{"formula": "HfZr2CoNi2", "sg": "Immm", "xc": "ML-DFT-r2SCAN", "R_min at the reflectivity dip [%]": 49.2}
{"formula": "Ca9Mg3Se6S2", "sg": "R-3m", "xc": "ML-r²SCAN+rVV10", "R_min at the reflectivity dip [%]": 10.3}
{"formula": "Ba12La8Si25Au15", "sg": "Cmcm", "xc": "ML-DFT-r2SCAN", "R_min at the reflectivity dip [%]": 41.1}
{"formula": "Ca2RhAuMg2", "sg": "P-6m2", "xc": "ML-DFT-r2SCAN", "R_min at the reflectivity dip [%]": 56.3}
{"formula": "Ca2IrAuC", "sg": "I-4", "xc": "ML-DFT-r2SCAN", "R_min at the reflectivity dip [%]": 41.6}
{"formula": "HfSiTe", "sg": "Immm", "xc": "ML-DFT-r2SCAN", "R_min at the reflectivity dip [%]": 34.9}
{"formula": "Sc5Ir4Pt", "sg": "P4/mmm", "xc": "ML-DFT-r2SCAN", "R_min at the reflectivity dip [%]": 27.6}
{"formula": "Hf2ZrAs", "sg": "P63/mmc", "xc": "ML-DFT-r2SCAN", "R_min at the reflectivity dip [%]": 45.1}
{"formula": "Ge4Se3", "sg": "R-3m", "xc": "ML-r²SCAN+rVV10", "R_min at the reflectivity dip [%]": 57.2}
{"formula": "CdCa2MgN", "sg": "R3", "xc": "ML-r²SCAN+rVV10", "R_min at the reflectivity dip [%]": 28.5}
{"formula": "Cu7NiAg16O16", "sg": "C2/m", "xc": "ML-DFT-r2SCAN", "R_min at the reflectivity dip [%]": 24.0}
{"formula": "Ca2PtPd3As4", "sg": "P-4m2", "xc": "ML-DFT-r2SCAN", "R_min at the reflectivity dip [%]": 27.7}